Surrogate-model predictions

{"formula": "Cu₂CdSnTe₄ (001) on top of Sr₂TiO₄ (001)", "xc": "ML-estimated r2SCAN+rVV10", "separation work [J/m²]": 0.53}